Surrogate-model predictions

With surrogate r2SCAN+rVV10, we obtain for PtGe2(110) on ZrAl3(001) a work of separation of 2.06 J/m².

Calculations on SrPd2(110) on trigonal Si3N4(10-10) with surrogate r2SCAN+rVV10 (remark: this method failed a lab check: work of separation) yield a work of separation of 2.94 J/m².

With surrogate r2SCAN+rVV10, we obtain for Al(111) on Bi2Te2Se(0001) (remark: this method failed a lab check: work of separation) a work of separation of 0.47 J/m².

Calculations on P63/mmc Os(0001) on C2/c SrSiO3(10-1) with surrogate r2SCAN+rVV10 (remark: this method failed a lab check: work of separation) yield a work of separation of 0.93 J/m².

Calculations on ZnSe(110) on NdPdBi(110) with surrogate r2SCAN+rVV10 yield a work of separation of 0.88 J/m².

With surrogate r2SCAN+rVV10, we obtain for DyH2(111) on TmMg(100) a work of separation of 1.62 J/m².

Calculations on Mg(10-10) on BaAg2(011) with surrogate r2SCAN+rVV10 yield a work of separation of 1.14 J/m².

With surrogate r2SCAN+rVV10, we obtain for Hf(0001) on TiAl(001) a work of separation of 4.34 J/m².